Estimated by a model fitted to DFT

B2 YAg(111) with an orthorhombic CaTi₂O₄(010) overlayer | ML-estimated r2SCAN+rVV10 | work of separation: 2.2 J/m²
δ-NbN(100) with an α-MoB(001) overlayer | ML-estimated r2SCAN+rVV10 | work of separation: 3.9 J/m²
Fm-3m VH2(111) on P21 HfZrO4(102) [ferroelectric hafnia (210)] | ML-estimated r2SCAN+rVV10 (remark: this method failed a lab check: work of separation) | work of separation: 1.1 J/m²
orthorhombic SrCaSn(100) with a cubic V₃Sn(100) overlayer | ML-estimated r2SCAN+rVV10 (remark: this method failed a lab check: work of separation) | work of separation: 1.7 J/m²
P63/mmc Zn(0001) on Pm-3m MgPd(110) | ML-estimated r2SCAN+rVV10 | work of separation: 1.9 J/m²
orthorhombic Sb₂Se₃(101) with a tetragonal Ta₂B(001) overlayer | ML-estimated r2SCAN+rVV10 (remark: this method failed a lab check: work of separation) | work of separation: 2.8 J/m²
tetragonal NbTe₄(100) with a β-Mn-type Mo₃Al₂C(100) overlayer | ML-estimated r2SCAN+rVV10 | work of separation: 1.9 J/m²
bcc Na(111) with a cubic LaB₆(111) overlayer | ML-estimated r2SCAN+rVV10 | work of separation: 1.1 J/m²
P63mc CdS(10-10) on I4122 CdAs2(100) | ML-estimated r2SCAN+rVV10 | work of separation: 0.6 J/m²
I41/amd Sn(110) on P63/mmc BaAgP(10-12) | ML-estimated r2SCAN+rVV10 (remark: this method failed a lab check: work of separation) | work of separation: 1.2 J/m²
P-6m2 WC(11-20) on Fm-3m Pb(110) | ML-estimated r2SCAN+rVV10 | work of separation: 2.2 J/m²
Ga(010) on Sc-ended ScB2(11−21) (aluminium diboride structure) | ML-estimated r2SCAN+rVV10 (remark: this method has passed no lab check, and failed one on pairs that react) | work of separation: 2.5 J/m²
monoclinic Ni₃Sn₄(100) with a tetragonal ZrSiS(001) overlayer | ML-estimated r2SCAN+rVV10 | work of separation: 1.5 J/m²
P-62m SrP(10-10) on F-43m TiCoSb(110) | ML-estimated r2SCAN+rVV10 | work of separation: 1.7 J/m²
orthorhombic BaCu₂Se₂(101) with a hexagonal LaCu₂(10-11) overlayer | ML-estimated r2SCAN+rVV10 (remark: this method failed a lab check: work of separation) | work of separation: 1.5 J/m²
rhombohedral AlF₃(11-20) with a perovskite Ti₃AlC(100) overlayer | ML-estimated r2SCAN+rVV10 (remark: this method failed a lab check: work of separation) | work of separation: 1 J/m²